Machine-learning estimates, not calculations

Crystal  Space group  System  Method  Migration barrier [eV]
GeO₂  P4₂/mnm, no. 136  migration of the Br interstitial, rutile, charge state +3  estimated HSE  1.73
MgO  Fm3̄m, no. 225  O-vacancy-assisted migration of O-site As, rock-salt, charge state +1  ML-r²SCAN  3.46
C  Fd3̄m, no. 227  C-vacancy-assisted migration of C-site Cl, diamond-cubic, charge state +1  ML-estimated HSE  6.77
LaAlO₃  R3̄c, no. 167  migration of the Mo interstitial, rhombohedral, charge state +4  surrogate r²SCAN  2.82
In₂O₃  Ia3̄, no. 206  migration of the W interstitial, bixbyite, charge state +4  ML-predicted HSE  1.68
InP  F-43m  Ge migration by the interstitial mechanism, zinc-blende, charge +4  ML-estimated r²SCAN  1.92
SiC  F4̄3m, no. 216  migration of the Ru interstitial, 3C, charge state 0  ML-HSE  2.25
Ga₂O₃  C2/m, no. 12  migration of the He interstitial, β-phase, charge state 0  ML-r²SCAN  0.56
BN  P6₃/mmc, no. 194  migration of the Re interstitial, hexagonal, charge state +1  ML-HSE  0.47
Y₃Al₅O₁₂  Ia3̄d, no. 230  migration of the N interstitial, garnet, charge state +1  ML-estimated r²SCAN  1.23
YF₃  Pnma, no. 62  migration of the Au interstitial, orthorhombic, charge state -1  estimated r²SCAN  1.05
AlAs  F-43m  N migration by the interstitial mechanism, zinc-blende, charge -3  ML-predicted r²SCAN  1.61
Si2N2O  Cmc21  C migration by the interstitial mechanism, orthorhombic, charge +2  ML-r²SCAN  1.42
Cu2O  Pn-3m  Zr migration by the interstitial mechanism, cuprite, charge 0  surrogate HSE  0.61
Si  Fd-3m  Zr migration by the vacancy mechanism, diamond-cubic, on Si's site, paired with a vacancy of Si, charge -1  ML-predicted HSE  2.36
GaAs  F4̄3m, no. 216  migration of the Fe interstitial, zinc-blende, charge state 0  ML-estimated r²SCAN  0.53
BAs  F4̄3m, no. 216  migration of the Hf interstitial, zinc-blende, charge state +4  estimated r²SCAN  2.57
CaF₂  Fm3̄m, no. 225  migration of the Sn interstitial, fluorite-type, charge state +4  ML-r²SCAN  2.61